Machine-learning estimates (not simulated directly).

ML-r2SCAN+rVV10 predicts that 81.7ZnO-9.4MgO-4.7Ga2O3-4.2WO3 glass (mol%) (remark: a learned potential made the glass) has an energy of formation of -1.77 eV per atom.

ML-DFT-r2SCAN gives B37Ta41Zr13P9 glass (remark: a learned potential made the glass) an energy of formation of -0.43 eV per atom.

ML-r2SCAN+rVV10 gives amorphous Zn47Sn32P21 oxide (remark: a learned potential made the glass) an energy of formation of -1.91 eV per atom.

ML-r2SCAN+rVV10 gives P59Se41 glass (remark: a learned potential made the glass) an energy of formation of 0.03 eV per atom.

ML-r2SCAN+rVV10 gives 33.6Ta2O5-40GeO2-9.3Ga2O3-17.1ZrO2 glass (mol%) (remark: a learned potential made the glass) an energy of formation of -2.63 eV per atom.

ML-r2SCAN+rVV10 gives 46.7SiO2-19.8Al2O3-33.5HfO2 glass (mol%) (remark: a learned potential made the glass) an energy of formation of -3.23 eV per atom.

ML-r2SCAN+rVV10 predicts that Y0.65Mg0.35O1.228N0.065 glass (remark: a learned potential made the glass) has an energy of formation of -3.38 eV per atom.

ML-DFT-r2SCAN gives Co60Ta33Ge7 glass (remark: a learned potential made the glass) an energy of formation of 0.00 eV per atom.

ML-r2SCAN+rVV10 predicts that amorphous Zr32Li29Si22Al17 oxide (remark: a learned potential made the glass) has an energy of formation of -3.16 eV per atom.

ML-DFT-r2SCAN predicts that Fe53Ni23S12B12 glass (remark: a learned potential made the glass) has an energy of formation of -0.08 eV per atom.

ML-DFT-r2SCAN predicts that W52B28Si14Ta6 glass (remark: a learned potential made the glass) has an energy of formation of 0.04 eV per atom.

ML-r2SCAN+rVV10 gives 69.7ZnO-18SnO2-6.2Ga2O3-6.2In2O3 glass (mol%) (remark: a learned potential made the glass) an energy of formation of -1.68 eV per atom.

ML-r2SCAN+rVV10 predicts that amorphous Hf54Zr30Si16 oxide (remark: a learned potential made the glass) has an energy of formation of -3.58 eV per atom.

ML-r2SCAN+rVV10 gives amorphous Ti67Ta33 oxide (remark: a learned potential made the glass) an energy of formation of -3.19 eV per atom.

ML-r2SCAN+rVV10 gives amorphous Ge8Te92 (remark: a learned potential made the glass) an energy of formation of 0.12 eV per atom.

ML-r2SCAN+rVV10 predicts that Si23Zr19Te50Se8 glass (remark: a learned potential made the glass) has an energy of formation of -0.33 eV per atom.

ML-r2SCAN+rVV10 predicts that 76.9ZnO-13.2MgO-6.6Ga2O3-3.3Al2O3 glass (mol%) (remark: a learned potential made the glass) has an energy of formation of -1.87 eV per atom.

ML-r2SCAN+rVV10 predicts that amorphous Al85Sr15 oxide (remark: a learned potential made the glass) has an energy of formation of -3.25 eV per atom.

ML-r2SCAN+rVV10 predicts that Sb45Ge18Se33S4 glass (remark: a learned potential made the glass) has an energy of formation of -0.04 eV per atom.

ML-r2SCAN+rVV10 predicts that C65W21Bi14 glass (2.035 g/cc) (remark: a learned potential made the glass) has an energy of formation of 0.42 eV per atom.

ML-r2SCAN+rVV10 gives amorphous Y29Se61P10 (remark: a learned potential made the glass) an energy of formation of -1.35 eV per atom.

ML-r2SCAN+rVV10 gives Ge12Si13As6Te69 glass (remark: a learned potential made the glass) an energy of formation of 0.06 eV per atom.

ML-r2SCAN+rVV10 predicts that Ga41Ge4Se55 glass (remark: a learned potential made the glass) has an energy of formation of -0.56 eV per atom.

ML-r2SCAN+rVV10 gives 78.3Al2O3-10.4Ta2O5-11.3TiO2 glass (mol%) (remark: a learned potential made the glass) an energy of formation of -3.21 eV per atom.

ML-r2SCAN+rVV10 predicts that Ge32As14P7Te47 glass (remark: a learned potential made the glass) has an energy of formation of 0.09 eV per atom.

ML-r2SCAN+rVV10 predicts that C89H11 glass (2.391 g/cc) (remark: a learned potential made the glass) has an energy of formation of 0.50 eV per atom.

ML-r2SCAN+rVV10 gives 54HfO2-46TeO2 glass (mol%) (remark: a learned potential made the glass) an energy of formation of -2.50 eV per atom.

ML-r2SCAN+rVV10 gives amorphous As36Bi25Te39 (remark: a learned potential made the glass) an energy of formation of 0.00 eV per atom.

ML-r2SCAN+rVV10 predicts that 61.3Ta2O5-38.7HfO2 glass (mol%) (remark: a learned potential made the glass) has an energy of formation of -3.18 eV per atom.

ML-r2SCAN+rVV10 gives In8Bi15Si77 glass (remark: a learned potential made the glass) an energy of formation of 0.20 eV per atom.

ML-r2SCAN+rVV10 gives 71.8ZrO2-22.4Al2O3-5.8La2O3 glass (mol%) (remark: a learned potential made the glass) an energy of formation of -3.54 eV per atom.

ML-DFT-r2SCAN predicts that Ni61Zn39 glass (remark: a learned potential made the glass) has an energy of formation of -0.07 eV per atom.